Output of a DFT surrogate for possibly hypothetical materials (not first-principles results)

Ga$_{2}$S$_{2}$Se (space group #9) by ML-HSE06 -> predicted band-gap energy 2.64 eV